These calculated values have been blurred a little, so none is exact.

For reference, the approximate HSE06 with spin–orbit coupling conduction-band edge of InAs above that of AlP0.25Sb0.75 for the AlP0.25Sb0.75/InAs interface on InAs(001) is -1.08 eV.
Approximate HSE06 with spin–orbit coupling predicts the conduction-band edge of Hg0.5625Mg0.4375Se above that of ZnTe for the ZnTe/Hg0.5625Mg0.4375Se interface on GaSb(001) to be about -1.7 eV.
For In0.6875Ga0.3125As/Al0.6875Ga0.3125As0.3125Sb0.6875 on InAs0.4375P0.5625(110), approximate HSE06 with spin–orbit coupling gives the conduction-band edge of Al0.6875Ga0.3125As0.3125Sb0.6875 above that of In0.6875Ga0.3125As as about 1.38 eV.
Approximate HSE06 with spin–orbit coupling predicts the conduction-band edge of Al0.5Ga0.5Sb above that of InAs for InAs/Al0.5Ga0.5Sb on GaSb(001) to be 1.4 eV.
The conduction-band edge of MgS0.875Se0.125 above that of Zn0.1875Mg0.8125S obtained with approximate HSE06 with spin–orbit coupling for Zn0.1875Mg0.8125S/MgS0.875Se0.125 on ZnSe(110) is 0.1 eV.
Approximate HSE06 with spin–orbit coupling predicts the conduction-band edge of Hg0.3125Cd0.6875S0.5Te0.5 above that of CdS0.25Te0.75 for the CdS0.25Te0.75/Hg0.3125Cd0.6875S0.5Te0.5 interface on Zn0.4375Mg0.5625Te(110) to be -0.6 eV.
Approximate HSE06 with spin–orbit coupling | the InP/In0.875Al0.125As interface on InP(001) | conduction-band edge of In0.875Al0.125As above that of InP | about -0.15 eV
Using approximate HSE06 with spin–orbit coupling, we find that the conduction-band edge of MgSe0.625Te0.375 above that of Hg0.625Zn0.375Se for the Hg0.625Zn0.375Se/MgSe0.625Te0.375 interface on GaSb(001) is about 2.00 eV.
The approximate HSE06 with spin–orbit coupling conduction-band edge of Hg0.25Zn0.375Mg0.375S0.0625Se0.9375 above that of Zn0.625Cd0.25Mg0.125S0.125Se0.8125Te0.0625 for the Zn0.625Cd0.25Mg0.125S0.125Se0.8125Te0.0625/Hg0.25Zn0.375Mg0.375S0.0625Se0.9375 interface on InP(001) is about -0.2 eV.
